Crystal, Space group, Theory, Refractive index
NaSb(PO₄)₂, "C2/c, No. 15", ML-HSE06, 1.61
CaMg₁₄CuO₁₆, "C2/m, No. 12", ML-r2SCAN, 1.8
Mn₁₃Al₄V₂Si₂O₂₈, "C2/m, No. 12", ML-HSE06, 1.9
Ba₂MnAs₂, "Cmc2₁, No. 36", ML-r²SCAN and PBEsol+U, 3.2
CdBiGaB₂O₇, "Cmm2, No. 35", ML-r2SCAN, 2.1
Y₈Ti₃SiO₂₀, "I4/mmm, No. 139", ML-HSE06, 2.0
NH4In4IBr4, P3, ML-r2SCAN, 2.2
La₂FeO₄, "Cmce, No. 64", ML-r2SCAN, 2.3
ZnFeO3, P-1, ML-r²SCAN+U and HSE06, 2.6
NaMg₆GaO₈, "C2, No. 5", ML-HSE06, 1.7
Mg₄SiTe₆, "Cc, No. 9", ML-r2SCAN, 2.5
BaV₂O₆, "C2/c, No. 15", ML-HSE06, 1.8